Estimated by a model fitted to DFT

[estimated r²SCAN+rVV10] P6/mmm YB2(10-11) on Pm-3m CuAu3(110): work of separation = 2.86 J/m²
[estimated r²SCAN+rVV10] K(110) bonded to MgGa2O4(001) (spinel structure) (remark: this method failed a lab check: a work of adhesion's change between two substrates): work of separation = 0.59 J/m²
[estimated r²SCAN+rVV10] P63/mmc CuAlO2(10-10) on P4/nmm AgLaOS(001): work of separation = 0.71 J/m²
[estimated r²SCAN+rVV10] hexagonal FeSn(10-10) on W5Si3-type V5Si3(110): work of separation = 3.05 J/m²
[estimated r²SCAN+rVV10] Pm-3m HoHg(100) on Pnma Sr3SiO(010) (remark: this method failed a lab check: work of separation): work of separation = 1.77 J/m²
[estimated r²SCAN+rVV10] rhombohedral RbNdSe2(0001) on monoclinic Ba2Bi2O5(10-1): work of separation = 0.66 J/m²
[estimated r²SCAN+rVV10] AgMg(110) bonded to TiC(110) (rock salt structure) (remark: this method has passed no lab check, and failed one on pairs that react): work of separation = 2.69 J/m²
[estimated r²SCAN+rVV10] R-3m CdCl2(0001) on Imma Ca3GeO(110): work of separation = 1 J/m²
[estimated r²SCAN+rVV10] Pnma Co2Si(001) on I4/mcm Ta2Si(101): work of separation = 4.6 J/m²
[estimated r²SCAN+rVV10] TaN(10-10) [P-6m2] on cubic HoTl(110): work of separation = 2.3 J/m²
[estimated r²SCAN+rVV10] orthorhombic Pd7Se4(010) on cubic CaO(100) (remark: this method failed a lab check: work of separation): work of separation = 1.06 J/m²
[estimated r²SCAN+rVV10] cubic YZn(110) on tetragonal TiAlN2(110) [rock salt (100)]: work of separation = 1.59 J/m²